Estimated by a model fitted to DFT

film of B2 ErMg(111) on body-centered tetragonal In(101)
functional: ML-predicted r2SCAN+rVV10
separation work: 2.4 J m-2

film of B2 ErMg(111) on cubic BaS(100)
functional: ML-predicted r2SCAN+rVV10
remark: this method failed a lab check: work of separation
separation work: 1 J m-2

Pm-3m CoAl(100) on Fm-3m YSe(100)
functional: ML-predicted r2SCAN+rVV10
separation work: 2.9 J m-2

P-6m2 NbN(10-10) on Fm-3m Co(111)
functional: ML-predicted r2SCAN+rVV10
separation work: 3.3 J m-2

Pm-3m Sr3BiN(110) on F-43m InSb(110)
functional: ML-predicted r2SCAN+rVV10
separation work: 0.8 J m-2

film of orthorhombic GeSe(100) on half-Heusler DyNiSb(110)
functional: ML-predicted r2SCAN+rVV10
separation work: 1 J m-2

film of trigonal V6C5(0001) on α-Ti3SiC2(0001)
functional: ML-predicted r2SCAN+rVV10
separation work: 5.9 J m-2

film of cementite-type Cr3C(001) on trigonal HfSe2(0001)
functional: ML-predicted r2SCAN+rVV10
remark: this method failed a lab check: work of separation
separation work: 1.7 J m-2

film of hexagonal Hf(0001) on tetragonal TaP(001)
functional: ML-predicted r2SCAN+rVV10
separation work: 4.8 J m-2

film of InSe(0001) (P6_3/mmc) on hexagonal GaN(10-10)
functional: ML-predicted r2SCAN+rVV10
separation work: 0.4 J m-2

film of orthorhombic YBO3(100) on cubic Sc4C3(110)
functional: ML-predicted r2SCAN+rVV10
separation work: 2.2 J m-2

film of hexagonal Zr(10-10) on cubic Sc4C3(100)
functional: ML-predicted r2SCAN+rVV10
remark: this method failed a lab check: work of separation
separation work: 3.1 J m-2

R-3m MoB2(10-14) on R-3m TlSbTe2(0001)
functional: ML-predicted r2SCAN+rVV10
remark: this method failed a lab check: work of separation
separation work: 0.8 J m-2

film of bcc W(110) on marcasite-type OsSb2(010)
functional: ML-predicted r2SCAN+rVV10
remark: this method failed a lab check: work of separation
separation work: 3.2 J m-2

film of tetragonal Cr5B3(101) on orthorhombic Zr3AlN(001)
functional: ML-predicted r2SCAN+rVV10
separation work: 4.4 J m-2

film of tetragonal CuGaSe2(110) on tetragonal Pb2ZrTiO6(100) [perovskite (110)]
functional: ML-predicted r2SCAN+rVV10
separation work: 0.8 J m-2

film of fcc Al(111) on cubic Rb2TeCl6(110)
functional: ML-predicted r2SCAN+rVV10
remark: this method failed a lab check: work of separation
separation work: 0.3 J m-2

film of TiSi2(010) (Fddd) on pyrite-type PdAs2(111)
functional: ML-predicted r2SCAN+rVV10
separation work: 2.6 J m-2

P63/mmc RhTe(10-10) on I4/mmm Cs2HgO2(110)
functional: ML-predicted r2SCAN+rVV10
remark: this method failed a lab check: work of separation
separation work: 0.3 J m-2

R3m GeTe(11-20) on Fm-3m SrO(100)
functional: ML-predicted r2SCAN+rVV10
separation work: 0.4 J m-2

film of α-V2C(110) on SiO2(001) (P4_12_12)
functional: ML-predicted r2SCAN+rVV10
remark: this method failed a lab check: work of separation
separation work: 3.1 J m-2

Pd(111) on W2C(101) (ζ-Fe2N structure)
functional: ML-predicted r2SCAN+rVV10
remark: this method has passed no lab check, and failed one on pairs that react
ideal work of separation (W_sep): 4.3 J m-2

MoSi-terminated Mo3Si(001) (A15 type) covered by Rh(111)
functional: ML-predicted r2SCAN+rVV10
remark: this method has passed no lab check, and failed one on pairs that react
ideal work of separation (W_sep): 4.9 J m-2

film of cubic Li2S(110) on orthorhombic CoAsS(120)
functional: ML-predicted r2SCAN+rVV10
separation work: 0.6 J m-2